Machine-learning estimates, not calculations

Task: estimate the ML-predicted r2SCAN+rVV10 result for Ba3SnO(100) on LiCoO2(10-14) (remark: this method failed a lab check: work of separation).
Answer: work of separation 1.48 J m⁻²

Q: What does ML-predicted r2SCAN+rVV10 give for I41/amd Zr9S2(001) on P-31c Ti3O(10-10)?
A: The work of separation is 3.67 J m⁻².

Q: What does ML-predicted r2SCAN+rVV10 give for C2/m GaTe(20-1) on P-3m1 La2O2Se(01-11)?
A: The work of separation is 0.32 J m⁻².

Task: estimate the ML-predicted r2SCAN+rVV10 result for I4/mmm Gd2BiO2(101) on P63/mmc PtSb(10-11).
Answer: work of separation 1.43 J m⁻²